# ML estimates for known or invented materials

ML-r2SCAN+U predicts that Bi2Zr3P6O24 [P1, no. 1] has a vt of 2.84 km s⁻¹.
ML-r2SCAN+rVV10 predicts that HfTiF8 [R3] has a vt of 2.58 km s⁻¹.
ML-r2SCAN meta-GGA gives MgLa3O6 [P2/m, no. 10] a vt of 2.68 km s⁻¹.
ML-r2SCAN+rVV10 gives P8SnBi4Te3 [R-3m, no. 166] a vt of 2.12 km s⁻¹.
ML-r2SCAN meta-GGA predicts that AlO [Pbam, no. 55] has a vt of 4.49 km s⁻¹.
ML-r2SCAN+rVV10 predicts that Bi2Cd6Ru [Amm2, no. 38] has a vt of 1.38 km s⁻¹.
ML-r2SCAN meta-GGA gives Au2Rh6Pd11Al5 [Fm-3m, no. 225] a vt of 2.35 km s⁻¹.
ML-r2SCAN meta-GGA predicts that Al3Ag7 [C2/m, no. 12] has a vt of 1.84 km s⁻¹.